About these data: all values are estimated by a machine-learned model of the named method and are neither calculated nor measured. Some random noise has been added.

System: a vacancy on the O sublattice and a single Bi atom replacing O in adjacent positions in the Si2N2O lattice; functional: ML-estimated HSE06; pair binding strength (energy by which the neutral pair lies below its separate neutral constituents): about 2.01 eV.
Within ML-estimated HSE06, the total complex binding energy (summed formation energies of the neutral constituents minus that of the neutral cluster) for the Mg3AlV cluster in Ge comes to about 3.49 eV.
The ML-estimated HSE06 prediction for the defect binding energy (pair and separate parts all uncharged, positive means bound) of one Au atom in place of a host Ge atom with Au at a site normally held by Si as its nearest neighbour in SiGe, ordered as zinc blende (the real alloy is random) is 0.9 eV.
We report the ML-estimated HSE06 stepwise interstitial binding energy for an extra Li atom between lattice sites bound to the vacancy-centred S4V cluster in germanium (remark: all defects neutral) as 1.4 eV.
For a vacancy on the O sublattice immediately neighbouring the Co interstitial in θ-Al2O3, we find the ML-estimated HSE06 neutral-pair binding energy to be about 4.0 eV.
The ML-estimated r2SCAN+rVV10 functional places the work of separation for a film of Ga(010) on fluorite-type ThO2(110) with 1.4e15 atoms/cm² of N at the interface (remark: this method failed a lab check: a work of adhesion's change between two substrates) at about 0.7 J/m².
What does ML-estimated HSE06 give for the pair dissociation energy (energy needed to split the neutral pair into isolated neutral defects) of the nearest-neighbour pair of an extra H atom between lattice sites and one Se atom in place of a host O atom in quartz-type GeO2? about -0.7 eV.
The binding energy (cost of moving the two defects far apart, all species neutral) for the 1NN complex of an added Ni atom on top of the layer with a single Pd atom replacing Mo in monolayer MoS2, according to ML-estimated HSE06, is about 2.53 eV.
Estimated complex binding energy (sum of the two neutral formation energies minus that of the neutral pair) for a defect pair in SiGe with Ba on the Si sublattice next to the C interstitial (ML-estimated HSE06): 0.98 eV.
